Machine-learning estimates, not calculations

1. 4H-SiC (P63mc), nearest-neighbour configuration of Cl substituting for C and a single Cu interstitial: surrogate HSE06 (remark: shallow levels aren't counted) thermodynamic charge transition level (+1/0) from the valence band 2.48 eV
2. monoclinic HfO2, V_O-Fe_i complex: ML-estimated HSE06 (remark: shallow levels aren't counted) location of ε(+6/+5) above the valence band edge 0.3 eV